# Surrogate-model predictions for known or invented materials (not first-principles results)

ML-r²SCAN+rVV10 with HSE06 band edges run on CuBiSe2 (Pnma), bismuth monovacancy, at the defect's most favorable μ limit (remark: further charges may be stable) finished: ΔHf (EF = E_VBM + Eg/2) = 1.19 eV
ML-r²SCAN with HSE06 band edges run on Cu2CdSiSeS3 (Cm), Li on Cd's site, in the growth that favours it most (remark: further charges may be stable) finished: ΔHf (EF = E_VBM + Eg/2) = -0.11 eV